Co16 Ga3 Mn4 Si9 (#42) was studied in ML-r2SCAN, where its real relative permittivity (n² − k²) at 633 nm equals 6.8.

TiBa3Cu4 (P4/mmm) was studied in ML-r2SCAN, where its real relative permittivity (n² − k²) at 633 nm equals 0.1.

Within ML-r2SCAN, Ba1 Cu1 Ni2 (#166) is found to have a real relative permittivity (n² − k²) at 633 nm of -1.4.

Sn3 Y2 Zr1 (#123) was studied in ML-r2SCAN, where its real relative permittivity (n² − k²) at 633 nm equals 2.5.

Within ML-r2SCAN, Sb2AgGa4 (C2/m) is found to have a real relative permittivity (n² − k²) at 633 nm of -4.4.

Within ML-r2SCAN, Ba2Ir3CuO4 (P-4m2) is found to have a real relative permittivity (n² − k²) at 633 nm of 2.2.

Within ML-r2SCAN, Ag3 Ba2 Co1 Sn4 (#115) is found to have a real relative permittivity (n² − k²) at 633 nm of -4.5.

Within ML-r2SCAN, C1 Cr1 Mo1 Sn1 (#187) is found to have a real relative permittivity (n² − k²) at 633 nm of 0.7.

Within ML-r2SCAN, Pt1 Sc8 Zn2 (#12) is found to have a real relative permittivity (n² − k²) at 633 nm of -2.7.

Y3Co7Rh2 (R-3m) was studied in ML-r2SCAN, where its real relative permittivity (n² − k²) at 633 nm equals -3.8.

Cu1 Sc5 (#123) was studied in ML-r2SCAN, where its real relative permittivity (n² − k²) at 633 nm equals -2.0.

Within ML-r2SCAN, Tc2 Zn1 Zr3 (#123) is found to have a real relative permittivity (n² − k²) at 633 nm of 5.0.

Within ML-r2SCAN, Al1 Nb1 Zr4 (#12) is found to have a real relative permittivity (n² − k²) at 633 nm of -3.3.

Dy2 Ho8 Pd1 Sm7 Tl1 (#31) was studied in ML-r2SCAN, where its real relative permittivity (n² − k²) at 633 nm equals -3.1.

Bi5 Sc9 Y1 Zn1 (#109) was studied in ML-r2SCAN, where its real relative permittivity (n² − k²) at 633 nm equals 4.1.

Within ML-r2SCAN, V3Ta4Pd (P4/mmm) is found to have a real relative permittivity (n² − k²) at 633 nm of -5.5.